Estimated by a model fitted to DFT

## Ta2Si(101) on top of WSi2(110)
ML-r²SCAN+rVV10 results
interface separation energy: 4.13 J m⁻²